| formula | symmetry | functional | static dielectric constant |
|---|---|---|---|
| calcium hafnium oxide (CaHf₃O₈) | No. 142 | ML-r2SCAN meta-GGA | 24.0 |
| rubidium manganese trichloride | No. 36 | ML-r2SCAN+U+rVV10 and HSE06 | 7.7 |
| lanthanum molybdenum oxide (La₂MoO₆) | No. 15 | ML-r2SCAN meta-GGA | 18.4 |
| manganese titanium oxide (MnTi₂O₅) | No. 63 | ML-HSE06 hybrid DFT | 23.3 |
| ordered Mg₀.₅Zn₀.₅SiN₂ | No. 7 | ML-r2SCAN meta-GGA | 8.7 |
| SrNi₂(AsO₄)₂ | No. 148 | ML-r2SCAN+U, with HSE06's ε∞ | 15.2 |
| zinc molybdenum oxide (Zn₂MoO₅) | No. 11 | ML-HSE06 hybrid DFT | 10.5 |
| Ag₂MgGeTe₄ | No. 7 | ML-r2SCAN and r2SCAN+rVV10 | 11.1 |
| Ga2SiO5 | C2/c | ML-r2SCAN and HSE06 | 12.1 |
| aluminum cadmium mercury sulfide (Al₂Cd₄HgS₇) | No. 69 | ML-r2SCAN and r2SCAN+rVV10 | 11.2 |
| rubidium strontium ruthenium oxide (RbSr₂RuO₅) | No. 71 | ML-r2SCAN and HSE06 | 16.6 |
| AgP3O8 | C2/m | ML-r2SCAN meta-GGA | 6.10 |
| magnesium pyrovanadate | No. 46 | ML-r2SCAN meta-GGA | 21.7 |
| GeTi₂O₆ | No. 96 | ML-r2SCAN meta-GGA | 22.8 |
| Rb₂Ca(SO₄)₂·H₂O | No. 11 | ML-r2SCAN meta-GGA | 6.28 |
| AgHg2BS4 | I-42m | ML-r2SCANh | 18.7 |